Please note that all values here are machine-learned estimates of the indicated method's results, not actual calculations or measurements. Some random noise has been added.

The ML-HSE06 value of the E_bind (neutral defects, positive = bound) for the Ag–vacancy complex (Ag_Ge–V_Ge) in α-Ge is about 1.5 eV.
At the ML-HSE06 level, the association energy for neutral defects (energy cost of separating the pair) for bismuth at a substitutional site next to a tantalum interstitial in diamond cubic elemental silicon is 0.3 eV.
Next is the Sc_i defect attached to a vacancy with two As on neighbouring lattice sites in diamond cubic Si (Fd-3m) (remark: all defects neutral), where ML-HSE06 puts the interstitial-to-cluster binding energy at about 2.8 eV.
We consider interstitial O next to interstitial Pd in diamond-cubic Ge (Fd-3m), for which the ML-HSE06 binding energy (positive if they attract) (between neutral defects) is 0.7 eV.
The ML-HSE06 data give the Eb (positive if bound) for neutral defects for N_{i}–O_{Si} in elemental silicon (Si) as 2.0 eV.
Next is the Mn–Zr complex (Mn_Ge–Zr_i) in zinc-blende Si0.5Ge0.5 (compositionally ordered alloy), where ML-HSE06 puts the binding energy Eb (neutral pair from neutral constituents, > 0 is attractive) at 2.4 eV.
If you need the binding energy (positive if they attract) (between neutral defects) for Mg on Ge's site next to interstitial Pd in diamond-cubic Ge (Fd-3m), ML-HSE06 gives 1.7 eV.
Method: ML-HSE06; property: complex binding energy for neutral defects (positive = bound); structure: a vacancy of Si next to Ba on Ge's site in zinc-blende SiGe (F-43m, an ordered alloy); value: 3.00 eV.
For Ti at a substitutional site complexed with Co at an interstitial site (Ti_Si–Co_i) in diamond cubic Si, the pairing energy (positive means attraction) for neutral pair from neutral constituents at the ML-HSE06 level of theory is about 0.9 eV.
The predicted E_bind (isolated defects minus complex) for neutral defects for Ta on Si's site next to interstitial Cr in diamond cubic Si (Fd-3m), using ML-HSE06, is 1.6 eV.
With the ML-HSE06 functional, the binding energy of the added interstitial for a complex of one vacancy and three S on adjoining lattice sites in silicon with the gold interstitial attached (remark: all defects neutral) works out to about 2.8 eV.
This section concerns Zr incorporated on the Ge sublattice next to O incorporated on the Si sublattice (ZrGe–OSi) in zinc-blende SiGe (an ordered alloy), whose E_b (energy released on pairing) for neutral defects in ML-HSE06 is about 3.3 eV.
Estimated binding energy (positive if they attract) (between neutral defects) for a Pt–Cu defect pair (Pt_i–Cu_i) in α-germanium (ML-HSE06): about 0.8 eV.
Based on ML-HSE06, the sequential binding energy (energy with which the preformed neutral cluster holds one further neutral interstitial) for interstitial sulfur trapped by a vacancy whose nearest neighbours include four Si in germanium is estimated at 3.5 eV.
Question: For the $\mathrm{Zr_{Ge}}$-$\mathrm{Zr_{i}}$ associate in diamond-cubic Ge (#227), what is the complex binding energy (neutral defects, isolated defects minus complex) in ML-HSE06? Answer: 2.1 eV.
